# Learned estimates of DFT results for real and hypothetical materials

Compound & Symmetry & System & Theory & E_surf [J/m^2] \\
\hline
Cs₁₂FK₁₁PoS₆Se₄ & #6 & (021) surface & ML-r2SCAN+rVV10 & 0.3 \\
I₅InPb₂ & #140 & (411) surface & ML-r2SCAN+rVV10 & 0.2 \\
AuCuGe & #194 & (10-10) surface & ML-DFT-r2SCAN & 0.6 \\
Cu₃Mg₃Rh₂ & #47 & (111) surface & ML-DFT-r2SCAN & 1.6 \\
HfN₂Zn & #156 & (0001) surface & ML-DFT-r2SCAN & 1.6 \\
S₆SrTa₂ & #62 & (100) surface & ML-r2SCAN+rVV10 & 0.5 \\
Co₃HfSi₄Zr₂ & #119 & (112) surface & ML-DFT-r2SCAN & 2.1 \\
Pd₅Zn & #12 & (110) surface & ML-DFT-r2SCAN & 1.7 \\
Ce₂Te₃ & #62 & (101) surface & ML-DFT-r2SCAN & 0.5 \\
NdAuBi & P63/mmc & (10-10) surface & ML-DFT-r2SCAN & 0.8 \\
AgInSSe & #9 & (221) surface & ML-r2SCAN+rVV10 & 0.5 \\
IrNiSr₆ & #12 & (101) surface & ML-DFT-r2SCAN & 0.4 \\
Ag₄CdF₄O & #129 & (001) surface & ML-DFT-r2SCAN & 0.4 \\
Pt₂Rh & #63 & (131) surface & ML-r2SCAN+rVV10 & 2.3 \\
Co₂GaNb & #139 & (001) surface & ML-DFT-r2SCAN & 2.7 \\
CaCuSc₂ & #62 & (001) surface & ML-DFT-r2SCAN & 1.0 \\
CdF₆Mg₂ & #136 & (112) surface & ML-DFT-r2SCAN & 0.7 \\
B₉Co₈Fe₂₄Si₃ & #140 & (110) surface & ML-DFT-r2SCAN & 2.5 \\
Zr9Al2In4Sn6Ir9 & R-3m & (10-14) surface & ML-DFT-r2SCAN & 1.7 \\
Ag₃Se₂TaTe₂ & #35 & (130) surface & ML-DFT-r2SCAN & 0.3 \\
HgSe₄Y₂ & #12 & (010) surface & ML-r2SCAN+rVV10 & 0.5 \\
Mo₃NZn₃ & #227 & (110) surface & ML-DFT-r2SCAN & 2.2 \\
InHfTaO6 & P-31c & (0001) surface & ML-DFT-r2SCAN & 1.0 \\
Hg2Ga4GeSnP8 & Pm & (023) surface & ML-DFT-r2SCAN & 0.7 \\
Br₄₈LaSb₁₅ & #8 & (132) surface & ML-r2SCAN+rVV10 & 0.2 \\
Al₂S₅SrZn & #19 & (001) surface & ML-DFT-r2SCAN & 0.6 \\
Ca₈K & #139 & (100) surface & ML-DFT-r2SCAN & 0.4 \\
SrYTiNiP & I-4m2 & (116) surface & ML-DFT-r2SCAN & 1.0 \\
CoPd₂Ti & #123 & (001) surface & ML-DFT-r2SCAN & 2.1 \\
AlCoMo₄Ti₂ & #166 & (10-17) surface & ML-DFT-r2SCAN & 2.6 \\
K₂NpS₄U & #158 & (10-14) surface & ML-r2SCAN+rVV10 & 0.6 \\
Pt₅Sc₄Sr & #166 & (0001) surface & ML-DFT-r2SCAN & 0.8 \\